formula; symmetry; case; functional; remark; result
Ca2Rh12Bi7; P-6; (10-10) facet; ML-r2SCAN meta-GGA; -; surface formation energy 0.92 J/m²
Zn0.125Cd0.5Mg0.375S0.4375Se0.5625/Al0.125Ga0.875As0.1875Sb0.8125 on Ge(001); -; -; ML-HSE06 with spin–orbit coupling; this method failed a lab check; conduction band step from Zn0.125Cd0.5Mg0.375S0.4375Se0.5625 to Al0.125Ga0.875As0.1875Sb0.8125 0.40 eV
Ir (111)/diamond-type C (110) stack; -; -; ML-r2SCAN+rVV10 with HSE06 band edges; -; Schottky barrier Φn 4.13 eV
SiN; P63mc; interstitial N; ML-r2SCAN with HSE06 band edges; further charges may be stable; donor level (1+/0) above Ev 0.74 eV
NbOBi bilayer; -; -; ML-r2SCAN+rVV10; this method failed a lab check; work of adhesion (Wad) 0.399 J/m²
YPd7Te2; I4/mmm; -; ML-r2SCAN meta-GGA; -; plasma energy ħω_p 3.56 eV
Al2O3-TiO2-SiO2 glass (molar ratio 31.6:40.8:27.6); -; -; ML-r2SCAN with HSE06's shift; "a learned potential made the glass; this method failed a lab check"; estimated band gap energy by the Tauc method 4.39 eV
Tb2PbN; P-1; -; ML-r2SCAN meta-GGA; -; formation energy per atom -1.28 eV/atom
c-BN (100) on top of LaYO3 (001); -; -; ML-r2SCAN+rVV10; this method failed a lab check; ideal work of separation (W_sep) 3.26 J/m²
MnTeO3; Pnma; -; ML-r2SCAN meta-GGA; -; ion-clamped dielectric constant (r²SCAN) 4.94
TiCoPdSi; P-4m2; -; ML-r2SCAN meta-GGA; -; estimated band-gap energy 0.00 eV
LiIn2AgMo4O16; Pnc2; -; ML-r2SCAN meta-GGA; -; static relative permittivity 16.9
WN; P-6m2; (0001) facet; ML-r2SCAN meta-GGA; -; surface formation energy 1.04 J/m²
YAg2Al2; P4/nmm; -; ML-r2SCAN meta-GGA; -; plasma energy ħω_p 5.60 eV
In3GaMo9S30; I-43m; (110) facet; ML-r2SCAN meta-GGA; -; ionization potential (IP) 5.68 eV
In2O3-Al2O3-SiO2-ZnO glass (molar ratio 29.2:16.8:27.7:26.3); -; -; ML-r2SCAN+rVV10; a learned potential made the glass; energy of formation -2.33 eV/atom
Cmcm YGe3(010) on Fm-3m Rh2P(110); -; -; ML-r2SCAN+rVV10; this method failed a lab check; ideal work of separation (W_sep) 3.14 J/m²
HfZn2/O-terminated diamond (001) stack; -; -; ML-r2SCAN with HSE06 band edges; this method failed a lab check; Schottky barrier Φn 3.09 eV
film of TaN (11-20) (P-62m) on LiF (100); -; -; ML-r2SCAN+rVV10 with HSE06 band edges; this method failed a lab check; Schottky barrier Φn 5.58 eV
Hg0.4375Zn0.5625S/Zn0.4375Cd0.3125Mg0.25S0.125Se0.875 on GaAs(001); -; -; ML-HSE06 with spin–orbit coupling; this method failed a lab check; valence band step from Zn0.4375Cd0.3125Mg0.25S0.125Se0.875 to Hg0.4375Zn0.5625S -0.14 eV
film of CoPt (001) on CuBSe2 (110); -; -; ML-r2SCAN+rVV10 with HSE06 band edges; this method failed a lab check; Schottky barrier Φn 1.42 eV
Sn (100)/MgF2 (110) stack; -; -; ML-r2SCAN+rVV10 with HSE06 band edges; -; Schottky barrier Φn 2.65 eV
MgSr3O4; Cmmm; Li_Mg, under the most favorable growth conditions for the defect; ML-r2SCAN with HSE06 band edges; further charges may be stable; midgap formation energy -0.76 eV
CuC6N2H4SCl; Ima2; -; ML-r2SCAN+rVV10; -; electron band mass 3.9 mₑ
In (101)/KCl (110) stack; -; -; ML-r2SCAN+rVV10 with HSE06 band edges; -; Schottky barrier Φn 2.51 eV
KTaO3/LaAlO3 interface, (001) orientation, at the in-plane lattice constant of K0.5Ag0.5NbO3; -; -; an ML model of a dielectric-dependent hybrid with spin–orbit coupling; this method failed a lab check; conduction band step from KTaO3 to LaAlO3 1.72 eV
InTaO4; C2/m; Vac_Ta; ML-HSE06 hybrid DFT; further charges may be stable; donor level (1+/0) above Ev 1.43 eV
1T-TaS2/1L Bi2Se3 contact; -; -; ML-r2SCAN+rVV10 with HSE06 band edges; this method failed a lab check; Schottky barrier Φn -0.20 eV
YMg6V12Pd3Au31; P-3m1; -; ML-r2SCAN meta-GGA; -; intrinsic resistivity at 300 K 57 μΩ-cm
RbLaO2 (10-11)/hexagonal MoTe2 (0001) heterostructure; -; -; ML-r2SCAN+rVV10 with HSE06 band edges; -; valence band step from MoTe2 to RbLaO2 -0.27 eV
Zn(0001) on CaF2(110) (fluorite structure); -; -; ML-r2SCAN+rVV10 with HSE06 band edges; -; Schottky barrier Φn 4.07 eV
Li12Ca7Cd4O17; Imm2; -; ML-HSE06 hybrid DFT; -; formation energy per atom -2.08 eV/atom